Surrogate-model predictions

## SiGe, ordered as zinc blende (the real alloy is random), Ag on Ge's site next to Sb on Si's site
ML-estimated HSE06 results
remark: shallow levels aren't counted
0/-1 charge-state transition energy above the VBM: 0.57 eV

## rutile GeO2 in P42/mnm, N replacing an O atom paired with Zn at a Ge site
estimated HSE06 results
remark: shallow levels aren't counted
ε(+4/+3) referenced to the valence band edge: 0.29 eV

## α-Al2O3 in R-3c, nearest-neighbour configuration of interstitial Cu and one Ta atom in place of a host Al atom
ML-predicted HSE06 results
remark: shallow levels aren't counted
+5/+4 level relative to the VBM: 0.12 eV

## rhombohedral LaAlO3, La vacancy beside the Al vacancy
ML-HSE06 results
remark: shallow levels aren't counted
-1/-2 level, VBM-referenced: 0.99 eV

## alpha-quartz SiO2 in P3221, Ga on Si's site next to Lu on Si's site
ML-HSE06 results
remark: shallow levels aren't counted
transition level above valence band (-1/-2): 3.62 eV

## C in Fd-3m, La_C-Zn_C pair
ML-HSE06 results
remark: shallow levels aren't counted
transition level above valence band (+1/0): 1.91 eV

## hexagonal La2O3, B_La substitutional defect as a nearest neighbour of substitutional C on the O site
ML-HSE06 results
remark: shallow levels aren't counted
transition level above valence band (+4/+2): 2.98 eV

## 4H-SiC, Re occupying one C site adjacent to a single Se atom replacing C
ML-predicted HSE06 results
remark: shallow levels aren't counted
ε(+2/+1) referenced to the valence band edge: 1.89 eV

## HfSiO4 in I41/amd, nearest-neighbor pair of a Ta atom occupying a Si site and a C atom occupying a Hf site
surrogate HSE06 results
remark: shallow levels aren't counted
thermodynamic -4/-5 level above the valence band: 6.77 eV

## monoclinic HfO2 in P21/c, interstitial Be directly beside Nb substituting for Hf
estimated HSE06 results
remark: shallow levels aren't counted
location of ε(+2/+1) above the valence band edge: 3.62 eV

## zinc-blende GaP, C on P's site next to Sr on Ga's site
ML-predicted HSE06 results
remark: shallow levels aren't counted
0/-1 charge-state transition energy above the VBM: 0.45 eV

## wurtzite AlN in P63mc, Ca on Al's site next to W on Al's site
ML-HSE06 results
remark: shallow levels aren't counted
transition level above valence band (0/-1): 4.39 eV

## orthorhombic Si2N2O, first-neighbour pair formed by F occupying one O site and substitutional W on the Si site
surrogate HSE06 results
remark: shallow levels aren't counted
transition level above valence band (+1/0): 3.73 eV

## wurtzite GaN, nearest-neighbour pair of the C_Ga substitutional defect and Ca at a site normally held by Ga
surrogate HSE06 results
remark: shallow levels aren't counted
thermodynamic charge transition level (+1/0) from the valence band: 0.83 eV

## monoclinic ZrO2, 1NN complex of an extra Cu atom between lattice sites with an interstitial Cl atom
surrogate HSE06 results
remark: shallow levels aren't counted
0/-2 thermodynamic level (from VBM): 4.79 eV

## InGaZnO4 in P2/m, La_In-Ta_Zn pair, an ordered alloy
ML-HSE06 results
remark: shallow levels aren't counted
thermodynamic +2/+1 level above the valence band: 2.73 eV